Formula, Space group, Case, Method, Remark, Result
LaScO3/PbSn0.5Ti0.5O3 on SrTiO3(001), -, -, an ML model of a dielectric-dependent hybrid with spin–orbit coupling, this method failed a lab check, valence band offset ΔEv (positive if lower in PbSn₀.₅Ti₀.₅O₃) -0.8 eV
RuAl (110)–1L-ZrS₂ interface, -, -, ML-r²SCAN+rVV10 with HSE06 band edges, this method failed a lab check, Schottky barrier to the conduction band 0.6 eV
Mg8Sc3Zn4FePt4, I-4, -, ML-r2SCAN meta-GGA, -, rigidity modulus 34 GPa
CrRb₂O₃, C2/c, -, ML-HSE06 hybrid DFT, -, estimated band gap Eg 3.3 eV
ZnAgPS₄, I4̄, Va_P, ML-HSE06 hybrid DFT, further charges may be stable, acceptor ionization energy (0/−) 1.8 eV
Cu (111)/Al-ended 312 MAX-type Ti₃AlC₂ (0001) interface, -, -, ML-r²SCAN+rVV10, this method failed a lab check, interfacial cleavage energy 3.3 J m-2
Ac₂PbBr₈, C2/m, -, ML-r²SCAN+rVV10, -, mh* 1.9 mₑ
AlNi₃O₆, P2₁/m, -, ML-r2SCAN meta-GGA, -, bulk modulus B0 186 GPa
C, P6₃/mmc, isolated Co impurity, ML-r²SCAN+rVV10, -, solution energy relative to the elemental solute 5.3 eV
"a-Al₂O₃ with a crystalline HfRhC₂ overlayer, with 2 interfacial O atoms per nm²", -, -, ML-r2SCAN meta-GGA, a learned potential made the glass; this method failed a lab check, EWF 3.9 eV
NbAu2 on AlGaN2(10-10), -, -, ML-r²SCAN with HSE06 band edges, this method failed a lab check, Schottky barrier to the conduction band 1.6 eV
GaLuO₃, Pnma, -, ML-r2SCAN meta-GGA, -, r2SCAN high-frequency relative permittivity 4.2
Pb₃Al₂La₂, C2/m, -, "ML-r²SCAN, quasi-harmonic to first order", -, r²SCAN orientation-averaged coefficient of linear thermal expansion at 300 K 15 ppm/°C
amorphous Zr67B33, -, -, ML-r2SCAN meta-GGA, a learned potential made the glass, formation energy per atom -0.2 eV/atom
WIr₃ contact to Ge (110), -, -, ML-r2SCAN meta-GGA, -, energy per unit interface area 1.1 J m-2
PtMg(001) surface, Pmma, -, an ML model of the study of adsorption in HSE06+D4 (starting from r²SCAN's structures), -, ΔE_ads(CO) at the HSE06-D4 level -1.4 eV